Calculated results with some random noise added

- zinc(II) oxide (ZnO), complex of a substitutional In impurity at the Zn site and a missing Zn atom: approximate HSE06 binding energy (positive if they attract) (In_Zn(+1) + v_Zn(-2) → In_Zn–v_Zn(-1)) 1.12 eV
- monoclinic hafnium dioxide (P21/c), complex of a substitutional Sr impurity at the Hf site and a substitutional Ti impurity at the Hf site: approximate HSE06 binding energy (positive if they attract) (Sr_Hf(-2) + Ti_Hf(-1) → Sr_Hf–Ti_Hf(-3)) 0.03 eV
- 4H-silicon carbide (P63mc), complex of a C-on-Si antisite defect and a missing Si atom: approximate HSE06 (remark: C_Si–v_Si can rearrange into a lower defect; v_Si can rearrange into a lower defect) binding energy (positive if they attract) (C_Si(0) + v_Si(-3) → C_Si–v_Si(-3)) 0.8 eV
- aluminum nitride (AlN), complex of a substitutional Ga impurity at the Al site and a substitutional Ga impurity at the Al site: approximate HSE06 binding energy (positive if they attract) (Ga_Al(0) + Ga_Al(0) → Ga_Al–Ga_Al(0)) 0 eV
- gallium(III) nitride (GaN), complex of a substitutional B impurity at the Ga site and a substitutional Sc impurity at the Ga site: approximate HSE06 binding energy (positive if they attract) (Fermi level at the valence band's top) 0.47 eV
- α-aluminium oxide (R-3c), complex of a substitutional Si impurity at the Al site and a H interstitial: approximate HSE06 binding energy (positive if they attract) (Si_Al(+1) + H_i(+1) → Si_Al–H_i(+2)) 0.15 eV
- zirconium orthosilicate (ZrSiO4) (I41/amd), complex of a substitutional La impurity at the Zr site and a substitutional N impurity at the O site: approximate HSE06 (remark: La_Zr–N_O(+3) may not be converged; the host may rearrange around La_Zr–N_O(+3); the host may rearrange around N_O(+4)) binding energy (positive if they attract) (La_Zr(-1) + N_O(+4) → La_Zr–N_O(+3)) 1.17 eV
- HfZrO4 (Pc), Ga on Hf's site next to Mg on Hf's site, an ordered alloy: approximate HSE06 (remark: the host may rearrange around Ga_Hf–Mg_Hf(+1); the host may rearrange around Mg_Hf(+1); a lower state of Mg_Hf(+1) may be missing) binding energy (positive if they attract) (Ga_Hf(0) + Mg_Hf(+1) → Ga_Hf–Mg_Hf(+1)) 1.14 eV
- β-gallia (C2/m), complex of a substitutional Hf impurity at the Ga site and a substitutional N impurity at the O site: approximate HSE06 binding energy (positive if they attract) (Hf_Ga(+1) + N_O(0) → Hf_Ga–N_O(+1)) -0.06 eV
- germanium (Ge), In-vacancy complex: approximate HSE06 binding energy (positive if they attract) (In_Ge(-1) + v_Ge(0) → In_Ge–v_Ge(-1)) 1.54 eV
- diamond cubic Si (Fd-3m), Zn on Si's site next to Zn on Si's site: approximate HSE06 binding energy (positive if they attract) (Zn_Si(-1) + Zn_Si(0) → Zn_Si–Zn_Si(-1)) 1.32 eV
- zincblende boron nitride, boron–nitrogen divacancy: approximate HSE06 (remark: v_B(-3) may not be converged; v_N can rearrange into a lower defect) binding energy (positive if they attract) (v_B(-3) + v_N(+1) → v_B–v_N(-2)) 4.01 eV
- tungstenite (tungsten disulphide) (P63/mmc), complex of a missing S atom and a H interstitial: approximate HSE06 binding energy (positive if they attract) (Fermi level at mid-gap) 1.74 eV
- gallium(III) arsenide (GaAs), complex of a substitutional C impurity at the As site and a Ga-on-As antisite defect: approximate HSE06 binding energy (positive if they attract) (C_As(-1) + Ga_As(0) → C_As–Ga_As(-1)) 0.46 eV
- InGaZnO4 (P2/m), F on O's site next to Si on Ga's site, an ordered alloy: approximate HSE06 binding energy (positive if they attract) (between neutral defects) 0.03 eV
- alpha-quartz SiO2 (P3221), C on Si's site next to interstitial Na: approximate HSE06 (remark: the host may rearrange around C_Si–Na_i(-2); some electrons of C_Si–Na_i(-2) may be the host's own; C_Si–Na_i can rearrange into a lower defect; the host may rearrange around Na_i(-1)) binding energy (positive if they attract) (C_Si(0) + Na_i(-1) + e⁻ → C_Si–Na_i(-2)) 2.06 eV